Th4NiC2N2 [I4/mmm]
functional: ML-r²SCAN
free-carrier plasma frequency: 3.28 eV

RhPtBi6 (11-1) surface [C2/m]
functional: ML-r²SCAN
surface energy σ: 0.54 J/m²

ScTiN2 (010) surface [C2/m]
functional: ML-r²SCAN
E_vac − EF: 2.40 eV

lanthanum hafnate (110)/barium carbonate (100) stack
functional: ML-r2SCAN+rVV10
remark: this method failed a lab check
work per unit area to separate the interface into two free surfaces: 0.77 J/m²

Bi [R-3m], dilute Nb solute
functional: ML-r2SCAN+rVV10
E_sol relative to the pure solute element: 2.59 eV

Y12MgSc6 [Im-3]
functional: ML-r²SCAN
elastic shear modulus: 23.7 GPa

P63/mmc Ti(0001) on F-43m NbFeSb(110)
functional: ML-r2SCAN+rVV10 with HSE06 band edges
remark: this method failed a lab check
Schottky barrier height for electrons: 0.47 eV

HfOS [P2_13], point defect Nb_Hf
functional: ML-HSE06
remark: further charges may be stable
(0/+) CTL above the VBM: 2.00 eV

amorphous B0.44Zr0.4Al0.16
functional: ML-r²SCAN
remark: a learned potential made the glass
ΔEf: -0.44 eV per atom

La4Si3B3Sb4 [R-3m]
functional: ML-r2SCAN+rVV10
bulk modulus: 71 GPa

α-Ga2O3(0001)–Gd3Si5 interface
functional: ML-r²SCAN
energy per unit interface area: -3.65 J/m²

amorphous Si54Ti29Al17 oxide
functional: ML-r2SCAN+rVV10
remark: a learned potential made the glass
Young's modulus E: 74 GPa

BaSr3Ca2Cu6Ge6 [P3m1]
functional: ML-r²SCAN
elastic shear modulus: 27.3 GPa

Ti2Ge3N5 [Ama2]
functional: ML-PBEsol
elastic shear modulus: 77 GPa

amorphous Al0.54Zr0.26Sr0.2O1.53
functional: ML-r2SCAN+rVV10
remark: a learned potential made the glass
ΔEf: -3.37 eV per atom

Bi2Mn2O7 [I-42d]
functional: ML-HSE06
ion-clamped dielectric constant: 8.2

β-Al0.5In0.25Ga1.25O3/β-Al1.25In0.5Ga0.25O3 on β-Al0.5Ga1.5O3(−201)
functional: an ML model of a dielectric-dependent hybrid with spin–orbit coupling
remark: this method failed a lab check
valence band step from β-Al1.25In0.5Ga0.25O3 to β-Al0.5In0.25Ga1.25O3: 0.04 eV

NiSi on 6H-SiC(000-1)
functional: ML-r²SCAN
energy per unit interface area: 1.96 J/m²

LiAgCaBr4 [Imma]
functional: ML-DD-r2SCANH with spin-orbit coupling
predicted E_gap: 5.74 eV

SrZnAl2S5 [Pna21]
functional: ML-r²SCAN
mh*: 3.11 m_0

Cd3SSe2 (010) surface [Fdd2], from the bulk band edges
functional: ML-r2SCAN+rVV10
ionization potential (IP): 6.11 eV

HAs2PO6 [P2_1/c], at 300 K
functional: ML-r²SCAN
lattice thermal conductivity κ_pure of isotopically pure material: 1.34 W m⁻¹ K⁻¹

ScAs8S10 [I4mm]
functional: ML-r2SCAN+rVV10
elastic shear modulus: 8.7 GPa

Al6IrGa [P-42m]
functional: ML-r²SCAN
free-carrier plasma frequency: 5.33 eV

amorphous Na0.55Al0.37Si0.08O0.99
functional: ML-r²SCAN
remark: a learned potential made the glass
static dielectric constant: 7.25

Cs4MnAlH9 [P-1]
functional: ML-r²SCAN
mh*: 12.4 m_0

PdCuZn2 [C2/m], (201) surface
functional: an ML model of the study of adsorption in HSE06+D4 (starting from r2SCAN's structures)
CH3 adsorption energy (HSE06+D4): 0.86 eV

rhodium(100)/RbTmO2(10-14) stack
functional: ML-r2SCAN+rVV10 with HSE06 band edges
remark: this method failed a lab check; 4f levels left out
Schottky barrier height for electrons: 2.34 eV

iridium oxide (100)/PZT 50/50 (110) [perovskite (100)] stack
functional: ML-r2SCAN+rVV10
remark: this method failed a lab check
work per unit area to separate the interface into two free surfaces: 2.00 J/m²

C2H4K2N2O5 [P21/c], neutral O vacancy, O-rich
functional: ML-r²SCAN
E_f: 1.82 eV

scandium(0001) bonded to ZrO2-terminated barium zirconate (001) (cubic perovskite type)
functional: ML-r2SCAN+rVV10
remark: this method failed a lab check
reversible work per unit area to separate the interface into two free surfaces: 1.88 J/m²

zirconium molybdate (001)/trigonal silicon nitride (10-10) interface
functional: ML-r2SCAN+rVV10 with HSE06 band edges
valence band step from Si3N4 to ZrMo2O8: -2.25 eV